{"formula": "monoclinic K4S2OBr10", "sg": "P21/m, No. 11", "xc": "ML-r²SCAN+rVV10 and HSE06", "integrated molar absorption coefficient of the strongest IR band [km/mol]": 551}
{"formula": "orthorhombic Dy2BeS4", "sg": "Pnma, No. 62", "case": "Be_Dy center", "xc": "ML-r²SCAN with HSE06 band edges", "remark": "further charges may be stable; 4f levels left out", "transition level ε(-/0) measured down from the CBM [eV]": 2.64}
{"formula": "monoclinic HfAu2Te3", "sg": "C2/m, No. 12", "xc": "ML-r2SCAN meta-GGA", "total magnetic moment per atom [μB/atom]": 0.000}
{"formula": "orthorhombic SrNiF5", "sg": "P212121, No. 19", "xc": "ML-r²SCAN+U and HSE06", "band center of the strongest IR absorption [cm^-1]": 546}
{"formula": "Ba4OI6", "sg": "P63mc", "xc": "ML-r²SCAN shifted to the HSE06 gap + spin-orbit coupling", "ordinary index n_o at 589 nm (E ⊥ c)": 2.04}
{"formula": "Ba2AlTaO6", "sg": "Fm-3m", "xc": "ML-r2SCAN meta-GGA", "phonon free energy F_ph(600 K) [meV per atom]": -56}
{"formula": "monoclinic Mg2Al2Po5", "sg": "C2, No. 5", "xc": "ML-HSE06 hybrid DFT", "predicted band gap with SOC [eV]": 0.88}
{"formula": "Ho2ZnTe4", "sg": "Fd-3m", "xc": "ML-r²SCAN+rVV10 and r²SCAN", "electron polaron mass [m0]": 0.194}